Surrogate-model predictions

{"formula": "P6/mmm LaZn₅(0001)/Fddd Ag₂SeO₄(001) junction", "xc": "surrogate r²SCAN+rVV10", "remark": "this method failed a lab check: work of separation", "work of separation [J m⁻²]": 1.91}
{"formula": "P6₃/mmc Pt₂Si₃(0001)/R3̄m KHoS₂(0001) junction", "xc": "surrogate r²SCAN+rVV10", "remark": "this method failed a lab check: work of separation", "work of separation [J m⁻²]": 0.51}
{"formula": "Fm3̄m HfC(100)/Fm3̄m ScSe(100) junction", "xc": "surrogate r²SCAN+rVV10", "work of separation [J m⁻²]": 0.98}
{"formula": "Ibam V₆Si₅(010)/R3̄m B(011̄2) junction", "xc": "surrogate r²SCAN+rVV10", "remark": "this method failed a lab check: work of separation", "work of separation [J m⁻²]": 3.53}
{"formula": "I4/mcm Cr₅B₃(001)/Pm3̄m LuPd(100) junction", "xc": "surrogate r²SCAN+rVV10", "work of separation [J m⁻²]": 4.05}
{"formula": "Immm Nb₃B₄(001)/I4/mcm Ni₂B(101) junction", "xc": "surrogate r²SCAN+rVV10", "work of separation [J m⁻²]": 5.09}
{"formula": "I4/mmm Pa(110)/Pnma NiSi(001) junction", "xc": "surrogate r²SCAN+rVV10", "work of separation [J m⁻²]": 4.31}
{"formula": "Fdd2 Y₃Ge₅(011)/P4/mmm MnGa(001) junction", "xc": "surrogate r²SCAN+rVV10", "work of separation [J m⁻²]": 2.64}
{"formula": "Pnma NdBO₃(101)/P4/mmm K₂PdCl₄(001) junction", "xc": "surrogate r²SCAN+rVV10", "work of separation [J m⁻²]": 0.45}
{"formula": "R3̄m Pt₃Te₄(0001)/P4₂/nmc Nb₄O₅(201) junction", "xc": "surrogate r²SCAN+rVV10", "work of separation [J m⁻²]": 1.15}
{"formula": "Pmmn Cu₃Al(100)/P1̄ HfZrO₄(101) [baddeleyite (-101)] junction", "xc": "surrogate r²SCAN+rVV10", "remark": "this method failed a lab check: work of separation", "work of separation [J m⁻²]": 1.39}
{"formula": "Pm3̄n Mo₃Si(110)/Fddd Ag₂SO₄(011) junction", "xc": "surrogate r²SCAN+rVV10", "remark": "this method failed a lab check: work of separation", "work of separation [J m⁻²]": 2.57}
{"formula": "P6₂22 NbGe₂(0001)/Fm3̄m Rb₂O(111) junction", "xc": "surrogate r²SCAN+rVV10", "remark": "this method failed a lab check: work of separation", "work of separation [J m⁻²]": 0.53}
{"formula": "I4/mcm Fe₂B(101)/Cmcm CrB(111) junction", "xc": "surrogate r²SCAN+rVV10", "work of separation [J m⁻²]": 6.05}
{"formula": "P4/mmm FeNi(001)/P6₃/mcm Sc₅Si₃(0001) junction", "xc": "surrogate r²SCAN+rVV10", "work of separation [J m⁻²]": 3.48}
{"formula": "Fm3̄m Th(111)/Pm3̄m SrZrO₃(100) junction", "xc": "surrogate r²SCAN+rVV10", "remark": "this method failed a lab check: work of separation", "work of separation [J m⁻²]": 1.39}
{"formula": "Immm CsS(010)/Pnma TlAgTe(001) junction", "xc": "surrogate r²SCAN+rVV10", "work of separation [J m⁻²]": 0.62}
{"formula": "Im3̄m Ta(110)/Fddd Ag₂SO₄(011) junction", "xc": "surrogate r²SCAN+rVV10", "remark": "this method failed a lab check: work of separation", "work of separation [J m⁻²]": 2.45}
{"formula": "Pna21 LiB3O5(210) on R-3 CaPdF6(01-12)", "xc": "surrogate r²SCAN+rVV10", "work of separation [J m⁻²]": 0.6}
{"formula": "Mg(0001)–VC(110) interface", "xc": "surrogate r²SCAN+rVV10", "remark": "this method has passed no lab check, and failed one on pairs that react", "work of separation [J m⁻²]": 3.2}
{"formula": "I4/mmm TiAl₃(001)/Pm3̄m Sc₃InN(100) junction", "xc": "surrogate r²SCAN+rVV10", "work of separation [J m⁻²]": 2.74}
{"formula": "R3̄m CaCN₂(011̄2)/P4̄m2 HgCdTe₂(100) [zincblende (110)] junction", "xc": "surrogate r²SCAN+rVV10", "work of separation [J m⁻²]": 0.35}
{"formula": "Li(110)–AlPO₄(101̄2) interface", "xc": "surrogate r²SCAN+rVV10", "remark": "this method failed a lab check: a work of adhesion's change between two substrates", "work of separation [J m⁻²]": 1.78}
{"formula": "Cmmm BiTi₈O₇(010)/I4₁/amd Sn(110) junction", "xc": "surrogate r²SCAN+rVV10", "work of separation [J m⁻²]": 1.25}
{"formula": "Fm-3m Al(111) on P3121 AlAsO4(01-12)", "xc": "surrogate r²SCAN+rVV10", "remark": "this method failed a lab check: work of separation", "work of separation [J m⁻²]": 1.66}
{"formula": "R3̄m Sb(0001)/Pm3̄m NbIr₃(110) junction", "xc": "surrogate r²SCAN+rVV10", "work of separation [J m⁻²]": 3.03}
{"formula": "P42/n Nb3Si(100) on R-3m HgIn(01-12)", "xc": "surrogate r²SCAN+rVV10", "work of separation [J m⁻²]": 2.27}
{"formula": "P63/mmc Ta2GaC(0001) on C2/m NbTe2(20-1)", "xc": "surrogate r²SCAN+rVV10", "work of separation [J m⁻²]": 1.98}
{"formula": "I4/mmm Pt₂Si(100)/Fm3̄m KF(100) junction", "xc": "surrogate r²SCAN+rVV10", "remark": "this method failed a lab check: work of separation", "work of separation [J m⁻²]": 0.41}
{"formula": "P6/mmm VB₂(101̄2)/Pnma PtSi(100) junction", "xc": "surrogate r²SCAN+rVV10", "work of separation [J m⁻²]": 4.02}
{"formula": "C2/m AlNbO₄(201̄)/Fm3̄m Ar(100) junction", "xc": "surrogate r²SCAN+rVV10", "work of separation [J m⁻²]": 0.16}
{"formula": "Pm-3m HoHg(110) on Fm-3m ZrB12(100)", "xc": "surrogate r²SCAN+rVV10", "work of separation [J m⁻²]": 3.13}